Cu₉W₅ (space group No. 166), (0001) surface; ML-DFT-r2SCAN; work function: 4.50 eV
Zr₃Ti₄Al₁₃ (space group No. 123), (115) surface; ML-DFT-r2SCAN; work function: 4.35 eV
Ni₂Pd₄GaSi₅ (space group No. 31), (100) surface; ML-DFT-r2SCAN; work function: 4.80 eV
Y₃Ga₂Al₇ (space group No. 65), (201) surface; ML-DFT-r2SCAN; work function: 4.05 eV